Machine-learning estimates, not calculations

## Pm-3m LuPd(100) on Immm CsS(011)
ML-predicted r²SCAN+rVV10 results
remark: this method failed a lab check: work of separation
separation work: 1.86 J/m^2

## PtIn2 (111) [Fm-3m]/Ti2AlC (0001) [P6_3/mmc] junction
ML-predicted r²SCAN+rVV10 results
separation work: 2.96 J/m^2